Estimates from a network trained on simulations for real and hypothetical materials:

Sc12Cu3Ga (P4/mmm) by ML-DFT (r2SCAN) => L* (CIELAB colour) 75.7
Y6Sc2Al (P42/mnm) by ML-DFT (r2SCAN) => L* (CIELAB colour) 77.6
Pd7IrAl2 (I4/mmm) by ML-DFT (r2SCAN) => L* (CIELAB colour) 82.7
Pd4NiTe (Cmcm) by ML-DFT (r2SCAN) => L* (CIELAB colour) 82.0
La4Hf3ZrCr8 (P-3m1) by ML-DFT (r2SCAN) => L* (CIELAB colour) 78.9
Ru2Si (Cm) by ML-DFT (r2SCAN) => L* (CIELAB colour) 81.1
Y12Co3Sn3IrAu9 (Pmm2) by ML-DFT (r2SCAN) => L* (CIELAB colour) 75.8
CaCo2Ga2B (P4/mmm) by ML-DFT (r2SCAN) => L* (CIELAB colour) 69.3